Formula	Symmetry	Case	Functional	Remark	Result
amorphous Si91Ti9 oxide	-	-	an ML model of a learned potential	-	density 2.21 g/cm³
Tl2In2SeTe3	Fmm2, No. 42	(1 0 0) surface plane	ML-r²SCAN+rVV10	-	ionization energy 5.16 eV
InGaAs2(100) (P-4m2) [zincblende (110)] with a C(111) (Fd-3m) overlayer	-	-	ML-r²SCAN+rVV10 with HSE06 band edges	-	valence offset (film less substrate) -0.41 eV
a-Zr0.8Mg0.2O1.8 on top of Ge	-	-	ML-r²SCAN with hybrid band edges	a learned potential made the glass; this method failed a lab check	electron barrier 2.33 eV
Al2ZnCu2SnRh2	R3m	-	ML-r2SCAN	-	plasma frequency 6.49 eV
CaPd3Ga2Sb2O12	Pn-3, No. 201	-	ML-r2SCAN	-	shear modulus 91 GPa
film of Cu2O(110) (Pn-3m) on BaZrN2(001) (P4/nmm)	-	-	ML-r²SCAN+rVV10	this method failed a lab check	work of separation 2.01 J/m²
Gd2CdSnO6	P21/c	-	ML-r2SCAN	without LO-TO splitting	highest zone-center phonon frequency 640 cm-1
strontium metaphosphate	P-1, No. 2	-	ML-HSE06	-	electronic permittivity 2.49
LuAlP2	I-42d, No. 122	interstitial phosphorus (P_i)	ML-r²SCAN with HSE06 band edges	further charges may be stable	transition level above valence band (+1/0) 0.90 eV
Ca5Sc3Pt5Au2	P4mm, No. 99	-	ML-PBEsol	-	shear modulus 30.5 GPa
Cr6Cd10Re4C5	P-3m1	-	ML-PBEsol	-	formation energy 0.01 eV/atom
palladium	P63/mmc, No. 194	single copper impurity atom	ML-r2SCAN	-	heat of solution from its element -0.16 eV
BaSe(PO4)2	P-1, No. 2	-	ML-r²SCAN+U	-	hole mass 5.6 m_e
Sc2Pt2O7	Fd-3m	-	ML-r2SCAN	-	hole mass 1.86 m_e
Ge(TeO3)2	P21/c	(010) surface, from the bulk band edges	ML-HSE06	-	ionization energy 9.14 eV
AlGaSb2(001) with a FeSn overlayer	-	-	ML-r2SCAN	-	interface energy 1.29 J/m²
Y2Sc4Co5Rh2	P4/mmm, No. 123	-	ML-r2SCAN	-	plasma frequency 3.05 eV
Ca6In2H5SeN8	P1, No. 1	-	ML-r2SCAN	-	electronic permittivity 4.93
Hg3Be2S5	P21, No. 4	(1 0 -1) surface plane	ML-r2SCAN	-	surface energy 0.29 J/m2
amorphous Si73Sr20Ti7 oxynitride with 30% N	-	-	an ML model of a learned potential	-	density 3.05 g/cm³
Li3SnCl7	Cm, No. 8	-	ML-r²SCAN+rVV10	-	mean electron effective mass 1.20 m_e
SrGaP	Cmcm, No. 63	-	ML-r2SCAN	-	shear modulus 36.7 GPa
I4/mcm Ta5Si3(101) on I41/amd ZrSiO4(110)	-	-	ML-r²SCAN+rVV10 with HSE06 band edges	this method failed a lab check	electron barrier 1.53 eV